Crystal, Symmetry, System, Theory, Surface energy γ [J m⁻²]
InAlSnO5(001) surface, Cc, -, ML-DFT (r2SCAN), 1.38
CaBi2SnO6(01-12) surface, R3, -, ML-DFT (r2SCAN), 0.73
Ti2Co2C3(201) surface, C2/m, -, ML-DFT (r2SCAN), 1.91
ScIr2Ga(001) surface, P4/mmm, -, ML-DFT (r2SCAN), 2.01
LaMg3Al2, P21, (001) surface, ML-DFT (r2SCAN), 0.91
ZnV2O4, P21/c, (110) surface, ML-r2SCAN+U, 1.44
Sr3Nb2O8(10-11) surface, R-3m, -, ML-DFT (r2SCAN), 0.72
TbGa2Si2, P-3m1, (10-12) surface, ML-r2SCAN+rVV10, 0.91